To the reader: each result here is what a machine-learned model estimates the named functional would give, not a calculation or measurement. Some random noise has been added.

Within ML-r2SCAN, the work of adhesion (energy per area to part the interface into relaxed surfaces, leaving the impurity where the energy is lower) for Cr(110) on rock salt-type NbN(001) with 3.4e14 Al atoms per square centimetre trapped beneath the film (remark: not checked against measurements) comes to about 2.0 J/m2.
ML-r2SCAN puts the relaxed work of separation (impurity left on the energetically preferred surface) for the interface between V(110) and Mn5Si3-type Ti5Si3(10-10) containing an amount of O equivalent to 3/4 ML (remark: not checked against measurements) at about 2.0 J/m2.
For one Sn atom in place of a host Si atom at the boundary between Si(111) and a film of Pd (fcc) (remark: an idealized interface), the minimum segregation energy (interface minus semiconductor interior, at the most favourable site) expected from ML-r2SCAN is -0.7 eV.
In ML-r2SCAN+rVV10, the interfacial work of separation associated with Tl(0001) on CrB-type NbB(111) with 2.4 C atoms per square nanometre between them (remark: this method has passed no lab check, and failed one on pairs that react) is 1.4 J/m².
Entry for SnO2 (P42/mnm) with a vacancy left by a missing Sn atom sitting right next to a single W atom replacing Sn: ML-HSE06 pair binding energy (energy of the isolated neutral defects minus that of the neutral pair) = 2.79 eV.
What does ML-HSE06 give for the defect-pair binding energy (all species neutral, positive for attraction) of a defect pair in litharge-type SnO with the Bi-on-O substitution next to the Hf_Sn substitutional defect? -0.27 eV.
The ML-r2SCAN value of the interfacial segregation energy (energy at the preferred interface site, taking the semiconductor interior as zero) for amorphous HfTiO4 on Si(001) with an extra Au atom between lattice sites at the interface (remark: an idealized interface; a learned potential made the glass) is about -1.11 eV.
In ML-r2SCAN+rVV10, the work of separation after relaxation associated with the Ru(0001)/lithium niobate-type LiTaO3(10-10) interface after the addition of a sheet density of 1.1e15 C atoms per cm² (remark: this method failed a lab check: a work of adhesion's change between two substrates) is 1.4 J/m2.
The value we adopt for the ML-r2SCAN dopant segregation energy (best interface site relative to the semiconductor interior, negative if the interface is preferred) of one vanadium atom in an interstitial position at the interface of VCoSi (relaxed from COD 8102916) on Si(111) (remark: an idealized interface) is -2.2 eV.
The work of adhesion (energy per area to part the interface into relaxed surfaces, leaving the impurity where the energy is lower) for the Mo(110)/VB(101) (CrB structure) stack with an amount of S equivalent to 0.55 ML between the layers (remark: this method has passed no lab check, and failed one on pairs that react), according to ML-r2SCAN+rVV10, is 1.50 J/m².
The value we adopt for the ML-HSE06 binding energy of the Fe_i defect immediately neighbouring Re occupying one Si site in silicon (remark: all defects neutral) is about 1.79 eV.
Question: For B-ended TaB2(0001) (aluminium diboride structure) covered first with 8.3e14 Ti atoms per square centimetre and then with Cu(001) (remark: this method has passed no lab check, and failed one on pairs that react), what is the relaxed work of adhesion in ML-r2SCAN+rVV10? Answer: 3.64 J/m2.
According to ML-r2SCAN, the energy of segregation (dopant at the optimal interface site minus dopant in the semiconductor) for one O atom in an interstitial position at the interface between BaGe (relaxed from COD 2311050) and Si(111) (remark: an idealized interface) equals -1.8 eV.
In ML-HSE06, the pair stabilization energy (energy saved by combining two neutral defects into a neutral complex) associated with Na at an interstitial site and the As-on-O substitution in adjacent positions in the SiO2 lattice is 3.9 eV.
Here the relaxed adhesion energy (work per area to split the interface, minimized over which surface keeps the impurity) for an overlayer of Re(0001) on molybdenum disilicide-type MoSi2(001) with 9.8 C atoms per square nanometre at the buried interface (remark: not checked against measurements) is given by ML-r2SCAN as 2.8 J/m2.
For the relaxed work of separation (cost per unit area of detaching the film, with the impurity on the more favourable face) for Sn(100) deposited over H at an areal density of 2.3 nm^-2 on PtSi(111) (MnP structure) (remark: this method has passed no lab check, and failed one on pairs that react), the ML-r2SCAN+rVV10 value is 1.46 J/m2.
The ML-HSE06 result for the pair dissociation energy (energy needed to split the neutral pair into isolated neutral defects) of the nearest-neighbour configuration of a single Mn interstitial and the Ta_Ga substitutional defect in Ga2O3 is -0.3 eV.
According to ML-HSE06, the binding energy (separated minus paired, all defects neutral) for the Mg_Si substitutional defect next to the Sn_Si substitutional defect in SiGe equals 0.2 eV.
